- BaAu3Sb [P4/nmm]: ML-DFT-r2SCAN imaginary part of the dielectric function at 633 nm 17.5
- ScCo2Zn [P4/mmm]: ML-DFT-r2SCAN imaginary part of the dielectric function at 633 nm 26.3
- Ac2YIn18Ni3 [P21/c]: ML-DFT-r2SCAN imaginary part of the dielectric function at 633 nm 26.0
- Mg3Zn4Ni8Mo9 [C2/m]: ML-DFT-r2SCAN imaginary part of the dielectric function at 633 nm 32.2
- MoIr2Si3 [Pmc21]: ML-DFT-r2SCAN imaginary part of the dielectric function at 633 nm 12.6
- MgZr2Cu6 [P6/mmm]: ML-DFT-r2SCAN imaginary part of the dielectric function at 633 nm 16.5
- Sc6Pd5Al [Immm]: ML-DFT-r2SCAN imaginary part of the dielectric function at 633 nm 7.2
- TaVTe [P-62m]: ML-DFT-r2SCAN imaginary part of the dielectric function at 633 nm 23.0
- SrIr2V2 [P4/nmm]: ML-DFT-r2SCAN imaginary part of the dielectric function at 633 nm 20.7
- Sc4Ru2ZnGa [R-3m]: ML-DFT-r2SCAN imaginary part of the dielectric function at 633 nm 11.8
- Sb2Au5Ge [Cmmm]: ML-DFT-r2SCAN imaginary part of the dielectric function at 633 nm 21.6
- CaTi4ZnRe3W2 [P4/nmm]: ML-DFT-r2SCAN imaginary part of the dielectric function at 633 nm 24.3
- Sc4Pd2CuLi [R-3m]: ML-DFT-r2SCAN imaginary part of the dielectric function at 633 nm 6.1
- Hf3Ta2CuZn3 [P-62m]: ML-DFT-r2SCAN imaginary part of the dielectric function at 633 nm 23.5
- Ba3MgSc3S8 [R-3m]: ML-DFT-r2SCAN imaginary part of the dielectric function at 633 nm 0.1
- Mo3Ge2 [P-1]: ML-DFT-r2SCAN imaginary part of the dielectric function at 633 nm 24.2
- Y5RhPt2 [Pbam]: ML-DFT-r2SCAN imaginary part of the dielectric function at 633 nm 15.5
- Ca2ScPt4Si3 [P-4m2]: ML-DFT-r2SCAN imaginary part of the dielectric function at 633 nm 11.5
- FeAgZn2 [P4/mmm]: ML-DFT-r2SCAN imaginary part of the dielectric function at 633 nm 17.7
- Ca2Fe3Ge [R-3m]: ML-DFT-r2SCAN imaginary part of the dielectric function at 633 nm 15.7
- AuPdAl3 [I4mm]: ML-DFT-r2SCAN imaginary part of the dielectric function at 633 nm 22.0
- AgNbAu [P4/mmm]: ML-DFT-r2SCAN imaginary part of the dielectric function at 633 nm 22.9
- Ho4TeS3 [P63/mmc]: ML-DFT-r2SCAN imaginary part of the dielectric function at 633 nm 8.1
- Sc2CuGe [P4/mmm]: ML-DFT-r2SCAN imaginary part of the dielectric function at 633 nm 16.7
- Y4Se2Te [R-3m]: ML-r2SCAN+rVV10 imaginary part of the dielectric function at 633 nm 8.7
- Ba2Sr2Mg13CrIn5 [P-6m2]: ML-DFT-r2SCAN imaginary part of the dielectric function at 633 nm 18.6
- ZrPt3 [Pm-3m]: ML-DFT-r2SCAN imaginary part of the dielectric function at 633 nm 35.5
- Ca2Ru2Ga2C [C2/m]: ML-DFT-r2SCAN imaginary part of the dielectric function at 633 nm 15.8
- NbCoRhPt [Pmmm]: ML-DFT-r2SCAN imaginary part of the dielectric function at 633 nm 47.7
- Ca5Ga2 [Ibam]: ML-DFT-r2SCAN imaginary part of the dielectric function at 633 nm 19.0
- Ag4GeAs3Se8 [R-3m]: ML-r2SCAN+rVV10 imaginary part of the dielectric function at 633 nm 31.7
- Ag2Cu2NbSe4 [Amm2]: ML-DFT-r2SCAN imaginary part of the dielectric function at 633 nm 4.8